A fitted model's guesses

According to ML-DFT (r2SCAN), CrGeO$_4$H (space group P2$_1$) has a CBM effective mass of 1.72 m₀.
At the ML-DFT (r2SCAN) level, Ho$_3$Y$_3$SmLaO$_{12}$ (space group P2$_1$) shows a CBM effective mass of 1.94 m₀.